Predictions of a model fitted to DFT for known or invented materials

[ML-r2SCAN+U] FeZr2(PO4)3 in C2, at 300 K: thermal-conductivity-weighted median phonon lifetime = 3.3 ps
[ML-r2SCAN+U] Mn2Ca3SO9 in P-3m1, no. 164: transport spin polarization = 98 %
[ML-r2SCAN+rVV10] SiGeH4F4 in P21, no. 4: mean atomic volume = 13 A^3/atom
[ML-DFT-r2SCAN] ZrSrInGe in Amm2: R at λ = 450 nm = 45 %